# Output of a DFT surrogate for materials that may not exist

| Crystal | Symmetry | System | Method | Remark | Result |
|---|---|---|---|---|---|
| Mo<sub>6</sub>Cu<sub>7</sub> intermetallic | R-3m | (11-20) surface plane | ML-DFT (r2SCAN) | - | surface formation energy 2.42 J m-2 |
| amorphous Zr–P–Al–O (21 at.% Zr, 6.3 at.% P, 6 at.% Al and 66.7 at.% O) | - | - | ML-r²SCAN with HSE06's shift | a learned potential made the glass; this method failed a lab check | predicted Tauc gap 5.35 eV |
| Ga<sub>5</sub>P<sub>3</sub>Se<sub>3</sub> | Cm | (010) surface plane | ML-r²SCAN+rVV10 | - | valence band maximum below the vacuum level 5.69 eV |
| Bi3Ta on amorphous SiO2 | - | - | ML-DFT (r2SCAN) | a learned potential made the glass | work of separation W<sub>sep</sub> without relaxation 0.04 J m-2 |
| Pt<sub>4</sub>As<sub>3</sub>Sb<sub>5</sub> | R3 | - | ML-DFT (r2SCAN) | - | predicted E<sub>g</sub> 0.00 eV |
| RhTe7Se32 | P1 | - | ML-PBEsol + spin-orbit coupling | - | electron-phonon resistivity at 300 K 211 uOhm cm |
| amorphous Al60Si26Ta14 oxide | - | - | an ML model of a learned potential | - | density 3.51 g/cm3 |
| Mg2Fe3Ni7P2 | Cmmm | - | ML-DFT (r2SCAN) | - | intraband plasma frequency 2.98 eV |
| VNi<sub>3</sub>/cadmium telluride (001) | - | - | ML-DFT (r2SCAN) | - | interfacial energy 1.16 J m-2 |
| CsLi<sub>2</sub>BS<sub>3</sub> | Pmmn | - | ML-r²SCAN+rVV10 | - | electron band mass 1.36 m₀ |
| KNbO3/Sr0.5Pb0.5HfO3 on La0.5Bi0.5ScO3(001) | - | - | an ML model of a dielectric-dependent hybrid + spin-orbit coupling | this method failed a lab check | conduction band offset (Sr<sub>0.5</sub>Pb<sub>0.5</sub>HfO<sub>3</sub> relative to KNbO<sub>3</sub>) 2.02 eV |
| LiIrZnH<sub>6</sub> (lithium iridium zinc hydride) | F-43m | - | ML-hybrid DFT (HSE06) | - | predicted E<sub>g</sub> 4.24 eV |